Output of a DFT surrogate

| Crystal | Theory | Remark | Work of separation W_sep [J/m2] |
|---|---|---|---|
| two-layer CoTe | ML-r²SCAN+rVV10 | this method failed a lab check | 0.37 |
| two-layer CoNiTe₄ | ML-r²SCAN+rVV10 | this method failed a lab check | 0.71 |
| bilayer TaPtTe5 | ML-r²SCAN+rVV10 | this method failed a lab check | 0.35 |
| two-layer HfNI | ML-r²SCAN+rVV10 | this method failed a lab check | 0.28 |